Predictions of a model fitted to DFT for possibly hypothetical materials

ML-r2SCAN run on SmRu2Si2 (space group P4/nmm, tetragonal) finished: bulk resistivity at room temperature = 37.8 micro-ohm cm